Estimates from a network trained on simulations for possibly hypothetical materials (not calculations):

With ML-r2SCAN meta-GGA, we obtain for amorphous SiO<sub>2</sub>-TiO<sub>2</sub> (38 mol% TiO<sub>2</sub>, balance SiO<sub>2</sub>) (remark: a learned potential made the glass) a per-atom formation energy of -2.94 eV atom⁻¹.

Calculations on amorphous Se<sub>57</sub>Ge<sub>25</sub>Ga<sub>14</sub>Te<sub>4</sub> with ML-r2SCAN+D3 (remark: a learned potential made the glass) yield a per-atom formation energy of -0.31 eV atom⁻¹.

With ML-r2SCAN+D3, we obtain for amorphous Ge29Sb17Ga22Se32 (remark: a learned potential made the glass) a per-atom formation energy of -0.21 eV atom⁻¹.

With ML-r2SCAN+D3, we obtain for amorphous S<sub>48</sub>As<sub>37</sub>Se<sub>15</sub> (remark: a learned potential made the glass) a per-atom formation energy of -0.03 eV atom⁻¹.

Calculations on amorphous Al<sub>0.38</sub>Si<sub>0.32</sub>La<sub>0.3</sub>O<sub>0.85</sub>N<sub>0.54</sub> with ML-r2SCAN meta-GGA (remark: a learned potential made the glass) yield a per-atom formation energy of -2.49 eV atom⁻¹.

Calculations on amorphous Se<sub>52</sub>As<sub>39</sub>Sb<sub>9</sub> with ML-r2SCAN+D3 (remark: a learned potential made the glass) yield a per-atom formation energy of -0.03 eV atom⁻¹.

Calculations on amorphous SiO<sub>2</sub>-Al<sub>2</sub>O<sub>3</sub>-La<sub>2</sub>O<sub>3</sub> (molar ratio 62.1:25.5:12.4) with ML-r2SCAN meta-GGA (remark: a learned potential made the glass) yield a per-atom formation energy of -3.15 eV atom⁻¹.

Calculations on amorphous Se<sub>35</sub>Te<sub>33</sub>Ge<sub>17</sub>Si<sub>15</sub> with ML-r2SCAN+D3 (remark: a learned potential made the glass) yield a per-atom formation energy of -0.13 eV atom⁻¹.

With ML-r2SCAN+D3, we obtain for amorphous Se<sub>38</sub>Te<sub>24</sub>S<sub>23</sub>Si<sub>15</sub> (remark: a learned potential made the glass) a per-atom formation energy of -0.19 eV atom⁻¹.

Calculations on amorphous Si42Al36Ta14Ti8 oxide with ML-r2SCAN meta-GGA (remark: a learned potential made the glass) yield a per-atom formation energy of -2.99 eV atom⁻¹.

Calculations on amorphous Te<sub>40</sub>Ge<sub>34</sub>Si<sub>15</sub>Sb<sub>11</sub> with ML-r2SCAN+D3 (remark: a learned potential made the glass) yield a per-atom formation energy of 0.08 eV atom⁻¹.

Calculations on amorphous SiO<sub>2</sub>-Al<sub>2</sub>O<sub>3</sub>-MgO (molar ratio 42.2:20.5:37.3) with ML-r2SCAN meta-GGA (remark: a learned potential made the glass) yield a per-atom formation energy of -2.99 eV atom⁻¹.

Calculations on amorphous Si<sub>0.92</sub>La<sub>0.08</sub>O<sub>1.06</sub>N<sub>0.6</sub> with ML-r2SCAN meta-GGA (remark: a learned potential made the glass) yield a per-atom formation energy of -2.21 eV atom⁻¹.

With ML-r2SCAN meta-GGA, we obtain for amorphous Al<sub>2</sub>O<sub>3</sub>-SiO<sub>2</sub>-Sc<sub>2</sub>O<sub>3</sub>-Y<sub>2</sub>O<sub>3</sub> (molar ratio 60:26.1:9.6:4.3) (remark: a learned potential made the glass) a per-atom formation energy of -3.19 eV atom⁻¹.

With ML-r2SCAN meta-GGA, we obtain for amorphous Si<sub>0.42</sub>Sr<sub>0.32</sub>Al<sub>0.26</sub>O<sub>0.81</sub>N<sub>0.49</sub> (remark: a learned potential made the glass) a per-atom formation energy of -2.38 eV atom⁻¹.

With ML-r2SCAN meta-GGA, we obtain for amorphous As45Sc40Al15 oxynitride with 27% N (remark: a learned potential made the glass) a per-atom formation energy of -2.30 eV atom⁻¹.